tetragonal Zn2CdMg2Se5 [I-4m2], V_Cd (q = 0), cadmium-rich environment by ML-r2SCAN meta-GGA => ΔEf 3.79 eV
Ba3Ni/a-ZrO2 interface by ML-r2SCAN meta-GGA (remark: a learned potential made the glass; this method failed a lab check) => metal gate effective work function 3.53 eV
orthorhombic Cd2ZnTe3(110) surface [Cmc2_1] by ML-r2SCAN+rVV10 => E_vac − E_VBM 5.57 eV
FeCd2In4Pb2 [C2/m] by ML-r2SCAN meta-GGA => E_f 0.11 eV/atom